Values estimated by a neural network for materials that may not exist (not calculations):

formula  symmetry  system  functional  remark  result
(100) SrPb₇ surface  Fm-3m  -  ML-DFT-r2SCAN  -  surface formation energy 0.37 J/m^2
amorphous zinc indium germanium oxide (In/(Zn+In+Ge) = 0.15, Ge/(Zn+In+Ge) = 0.08)  -  -  ML-DFT-r2SCAN  a learned potential made the glass  low-frequency dielectric constant 12.8
LaRh6Si4  P-1  (001) surface  ML-DFT-r2SCAN  -  surface formation energy 1.85 J/m^2
Al0.25Ga0.75Sb/AlP0.125Sb0.875 on GaAs(110)  -  -  ML-HSE06 with spin–orbit coupling  this method failed a lab check  valence-band edge of the first layer above that of the second layer 0.48 eV
(010) BaCd₂Te₃ surface  Cc  -  ML-r2SCAN+rVV10  -  surface formation energy 0.40 J/m^2
K-doped Ir at 800 K  -  -  ML-DFT-r2SCAN  -  free energy of grain boundary segregation -2.09 eV
CdSn₂As₂  R-3m  -  ML-DFT-HSE06  -  estimated bandgap 0.00 eV
amorphous SiTaTiOx (Si:Ta:Ti = 45:33:22)  -  -  ML-r2SCAN+rVV10  a learned potential made the glass  ΔE_f -3.04 eV/atom
CoRh₂S₄  C2/m  -  ML-r2SCAN+rVV10  -  E_form -0.56 eV/atom
La₂PbSb₃Se₂  P2₁/m  -  ML-r2SCAN+rVV10  -  compression modulus 57 GPa
amorphous Ga15Si6Te79  -  -  ML-r2SCAN+D3  a learned potential made the glass  estimated E_g (without band tails) 0.97 eV
niobium trisulphide  P2₁/c  Br replacing S (Br_S)  ML-DFT-HSE06  further charges may be stable  trap level E_t − E_v (+/0) 0.33 eV
ZnTe(001) covered by Ti₂N  -  -  ML-r2SCAN with HSE06 band edges  this method failed a lab check  barrier height Φ_Bn 1.25 eV
tetragonal Ta₂B(211)/cubic LaH₂(111) stack  -  -  ML-r2SCAN+rVV10  this method failed a lab check  work of separation 2.42 J/m^2
(01-12) Ba₂Zr₇O₁₆ surface  R-3  -  ML-r2SCAN+rVV10  -  ionization potential 6.20 eV
trigonal SrZn₂As₂(10-11)/pyroxene-type BiGaO₃(010) heterostructure  -  -  ML-r2SCAN+rVV10 with HSE06 band edges  -  valence-band edge of the film above that of the substrate 2.60 eV